Calculated results with some random noise added

- 4H-SiC, boron-germanium pair (BSi–GeSi): approximate HSE binding energy of the complex for B_{Si}[−1] + Ge_{Si}[0] → (B_{Si}–Ge_{Si})[−1] (positive if bound) 0.21 eV
- diamond cubic Si [Fd-3m], Ga on Si's site next to Se on Si's site: approximate HSE binding energy of the complex for Ga_{Si}[−1] + Se_{Si}[+1] → (Ga_{Si}–Se_{Si})[0] (positive if bound) 1.12 eV
- alpha-Al2O3, zinc-vacancy pair (ZnAl–VAl): approximate HSE (remark: Zn_Al–v_Al can rearrange into a lower defect; v_Al can rearrange into a lower defect) binding energy of the complex for Zn_{Al}[−1] + Vac_{Al}[0] → (Zn_{Al}–Vac_{Al})[−1] (positive if bound) 0.3 eV
- wurtzite GaN [P63mc], As on N's site next to C on N's site: approximate HSE binding energy of the complex for As_{N}[+1] + C_{N}[+1] + h⁺ → (As_{N}–C_{N})[+3] (positive if bound) 1.4 eV
- polar orthorhombic HfO2 [Pca2_1], scandium-zirconium pair (ScHf–ZrHf): approximate HSE (remark: the host may rearrange around Sc_Hf(+1)) binding energy of the complex for Fermi level at the host's own trapped hole's level (positive if bound) -0.23 eV
- monoclinic Ga2O3, fluorine-vacancy pair (FO–VGa): approximate HSE (remark: v_Ga can rearrange into a lower defect) binding energy of the complex for F_{O}[+1] + Vac_{Ga}[0] → (F_{O}–Vac_{Ga})[+1] (positive if bound) 0.99 eV
- β-Si3N4 [P63/m], Mg on Si's site next to O on N's site: approximate HSE (remark: the host may rearrange around Mg_Si–O_N(-3); the host may rearrange around O_N(-1)) binding energy of the complex for Mg_{Si}[−2] + O_{N}[−1] → (Mg_{Si}–O_{N})[−3] (positive if bound) -0.83 eV
- GaP, sulfur-hydrogen pair (S_{P}–H_{i}): approximate HSE binding energy of the complex for neutral pair from neutral constituents (positive if bound) 2.13 eV